Rough figures, taken from calculations and perturbed at random.

Density functional theory with approximate r2SCAN puts the segregation energy at the most favorable site for Te in Ru at 400 K at about -1.24 eV.
[approximate r2SCAN] The change in ΔE_v and ΔE_c (Si0.5Ge0.5 − Si) for lead substituted for germanium or silicon at the interface of Si0.5Ge0.5 grown on Si(110) (incorporated dose: 0.6x10^14 at/cm2) (remark: the alloy is an ordered stand-in) is about 0.0 eV.
For the valence band discontinuity ΔE_v (positive if higher in ZnS0.0625Se0.9375) for ZnS0.0625Se0.9375/Cd0.0625Mg0.9375S on GaAs(001), the approximate HSE06 with spin–orbit coupling value is about 1.51 eV.
The conduction band discontinuity ΔE_c (positive if higher in ZrSeS) that approximate r2SCAN+rVV10 with HSE06 band edges assigns to a ZrSeS/ZrSSe van der Waals heterostructure is 0.14 eV.
Our approximate r2SCAN+rVV10 with HSE06 band edges estimate of the conduction band discontinuity ΔE_c (positive if higher in PtTe2) for a PtTe2/GaS van der Waals heterostructure is -0.79 eV.
Based on approximate HSE06, the association energy (energy cost of separating the pair) for neutral pair from neutral constituents for the O-F pair (O_i–F_O) in hafnium(IV) oxide (No. 29) (remark: the host may rearrange around F_O–O_i(0)) is estimated at about 2.75 eV.
